ML-r²SCAN on a learned potential's paths predicts that Zr migration by the vacancy mechanism in Mg15Zr (P-6m2) (path: the easiest) has a migration barrier of 1.48 eV. ML-r²SCAN+rVV10 predicts that the (30-1) facet of InB₅O₈(OH)₂ (No. 8) has a surface energy of 1.05 J/m². ML-DFT-HSE06 predicts that SrCaNdNbO₆ (No. 16) (remark: 4f levels left out) has an estimated band gap of 5.11 eV. ML-r²SCAN+rVV10 gives CsCrP₂TeS₆ (No. 2) a bulk modulus of 19.2 GPa. ML-r²SCAN+rVV10 predicts that ordered GaSb₀.₇₅As₀.₂₅ (No. 31) has a mean electron effective mass of 0.072 electron masses. ML-DFT-r2SCAN gives Zr₃Zn₂MoN₆ (No. 115) a shear modulus of 115 GPa. ML-r²SCAN+rVV10 with HSE06 band edges gives Pd(100) (Fm-3m) on top of TeO₂(110) (P4₁2₁2) (remark: this method failed a lab check) an electron barrier of 2.24 eV. ML-DFT-r2SCAN gives Zr₅Nb₂Cr₆W₈ (No. 12) a shear modulus of 74 GPa.